Rough figures, taken from calculations and perturbed at random.

Question: For Pna2₁ BeSiN₂ (010) with a P6̄m2 MoC (112̄0) overlayer (remark: this method failed a lab check: work of separation), what is the work of separation in approximate r²SCAN+rVV10? Answer: about 2.30 J m-2.
For the Ge/Si(111) heterojunction with Mg on an interfacial Ge or Si site (1.95×10¹⁴ cm⁻²), the E_seg (from bulk Si) expected from approximate r2SCAN meta-GGA is -0.9 eV.
Within the approximate r2SCAN meta-GGA approximation, the impurity-vacancy binding energy (positive for attraction) for migration of the Si_Ta–V_Ta pair in bcc Ta takes the value about 0.6 eV.
Entry for a defect pair of C incorporated on the O sublattice and La incorporated on the Zr sublattice in monoclinic ZrO₂ (P2₁/c): approximate HSE06 hybrid DFT binding energy (neutral defects, positive means attraction) = 3.24 eV.
The value we adopt for the approximate HSE06 hybrid DFT migration barrier along [0 1 0] of Pd migration by the interstitial mechanism in Ga2O3 (C2/m, β-phase, charge +2) is about 1.13 eV.
The approximate r²SCAN (VASP, relaxed) data give the segregation energy with respect to a bulk site for the arsenic impurity occupying silicon site 1 in plane 4, surrounded by 4 Si, at an amorphous Ti₀.₅₀Si₀.₅₀ contact on silicon (wide sample 10) as about -0.49 eV.
In the case of migration of the O_N–V_N pair in zinc-blende BN (2+ charge state) (remark: The guest and the vacancy have formal charges of one sign, so they may repel, and be kept together only by the definition), the migration barrier for 3D diffusion from approximate r2SCAN meta-GGA is about 7.1 eV.
For Sb2Te2Se on InSe (remark: this method failed a lab check: barrier for holes), approximate r²SCAN+rVV10 with HSE06 band edges gives the Ev(InSe) - Ev(Sb₂Te₂Se) as about -0.98 eV.
The acceptor ionization energy (0/1-) obtained with approximate r2SCAN meta-GGA for a defect pair of Ga incorporated on the Hf sublattice and Si incorporated on the Hf sublattice in ZrHfO₄ (Pc, atomically ordered alloy) is 0.21 eV.
The short answer is that the approximate HSE06 + spin-orbit coupling change in n-type Schottky barrier height for boron replacing silicon at site 2 (surrounded by 3 Ge and 1 Si) in atomic layer 4 of sample 4 of an amorphous Ti₀.₃₃(Si,Ge)0.67 contact on Si₀.₅Ge₀.₅ is about 0.78 eV.
We consider rhenium in aluminum at 550 K, for which the approximate r2SCAN meta-GGA grain boundary segregation energy for the lowest-energy site is -0.6 eV.
The donor level (1+/0) above Ev obtained with approximate HSE06 hybrid DFT for F on O's site next to Sc on Hf's site in HfO2 (Pca21) is about 0.05 eV.
The entry for a defect pair of In incorporated on the Ga sublattice and a Ga-site vacancy in monoclinic Ga₂O₃ (remark: In_Ga–v_Ga(-3) may not be converged; In_Ga–v_Ga can rearrange into a lower defect) records the approximate PBE0 triple acceptor level (2-/3-) above Ev as about 2.4 eV.
Modelling Be on Ga's site next to interstitial H in CuAu-I ordered InGaAs2 (P-4m2, an ordered alloy) with approximate HSE06 hybrid DFT, one finds that the binding energy (Be_Ga (q = -1) + Hᵢ (q = +1) -> (Be_Ga-Hᵢ) (q = 0), positive means attraction) is about 0.62 eV.
Going by approximate HSE06 hybrid DFT, the energy of the highest-lying transition state in which the impurity atom moves for migration of the Sc_Mg–V_Mg pair in rock-salt MgO (1- charge state) should be about 3.2 eV.
